These calculated values have been blurred a little, so none is exact.

The approximate HSE06 result for the transition level above valence band (-1/-2) of a silicon vacancy adjacent to a lithium interstitial defect in c-Si (remark: the atom fills the vacancy) is about 0.79 eV.
Note that the approximate HSE06 transition level above valence band (+1/0) for F on O's site next to Zr on Hf's site in HfO2 (Pca21) is 5.47 eV.
With exchange and correlation described by approximate r2SCAN, the transition level above valence band (+2/+1) for Y on Hf's site next to a vacancy of O in HfO2 (Pca21) is 0.11 eV.
Property: transition level above valence band (+2/+1); system: a substitutional antimony atom adjacent to a nitrogen interstitial defect in Si-I; approximate HSE06 value: about 0.39 eV.
Within the approximate r2SCAN approximation, the transition level above valence band (+1/0) for In on Ga's site next to Li on Ga's site in beta-Ga2O3 (C2/m) (remark: the host may rearrange around In_Ga–Li_Ga(+1)) takes the value about 0.38 eV.
The approximate PBE0 functional places the transition level above valence band (-1/-2) for a titanium atom occupying a hafnium lattice site in HfZrO4 (#7, ordered alloy phase) at 5.8 eV.
The approximate PBE0 value of the transition level above valence band (0/-1) for an arsenic atom occupying a nitrogen lattice site in wurtzite AlN (#186) (remark: As_N can rearrange into a lower defect; at or just beyond a band edge in HSE06) is about 5.87 eV.
For reference, the approximate PBE0 transition level above valence band (+2/0) for a carbon atom occupying an oxygen lattice site adjacent to a magnesium atom occupying a zirconium lattice site in m-ZrO2 is about 4.38 eV.
The approximate PBE0 value of the transition level above valence band (0/-2) for a fluorine atom occupying an oxygen lattice site adjacent to a silicon atom occupying a scandium lattice site in cubic Sc2O3 is about 5.70 eV.
When a nitrogen atom occupying an oxygen lattice site adjacent to a zinc-on-gallium antisite defect in InGaZnO4 (#10, ordered alloy phase) (remark: N_O–Zn_Ga(+3) may not be converged; the host may rearrange around N_O–Zn_Ga(+2)) is treated with approximate PBE0, the transition level above valence band (+3/+2) is about 2.04 eV.
The approximate r2SCAN functional places the transition level above valence band (+2/0) for C on N's site next to C on N's site in Si2N2O (Cmc21) at 0.3 eV.
Here the transition level above valence band (+2/+1) for a niobium atom occupying a zirconium lattice site adjacent to an oxygen-site vacancy in baddeleyite (ZrO2) is given by approximate HSE06 as about 3.5 eV.
